Machine-learning estimates, not calculations

compound & case & method & remark & +1/0 level, VBM-referenced [eV] \\
\hline
α-Al2O3 & nearest-neighbor pair of interstitial F and B substituting for Al & ML-predicted HSE06 & shallow levels aren't counted & 1.16 \\